# ML estimates

With ML-r2SCAN+rVV10, we obtain for Fm-3m CaF2(110) on I23 Bi12SiO20(110) an interface dipole of -0.60 eV. Calculations on orthorhombic Cs2S3(010)/orthorhombic Na3AgO2(110) with ML-r2SCAN+rVV10 yield an interface dipole of -0.54 eV. Calculations on monoclinic Sb2AsS2(20-1)/monoclinic HfS3(001) with ML-r2SCAN+rVV10 yield an interface dipole of -0.26 eV. Calculations on P-6m2 GaSe(0001) on I4/mmm Na2HgO2(001) with ML-r2SCAN+rVV10 yield an interface dipole of 0.38 eV. With ML-r2SCAN+rVV10, we obtain for Pbcm PbO(100) on P-3m1 Nd2O2S(0001) an interface dipole of -0.19 eV. Calculations on SnSe(010) (Cmcm)/hexagonal ZnO(10-10) with ML-r2SCAN+rVV10 yield an interface dipole of -0.46 eV. Calculations on orthorhombic Sc2S3(111)/tetragonal CaMoO4(112) with ML-r2SCAN+rVV10 yield an interface dipole of 0.50 eV. Calculations on Fm-3m BaTe(100) on I-42d CuGaSe2(110) with ML-r2SCAN+rVV10 yield an interface dipole of -1.34 eV.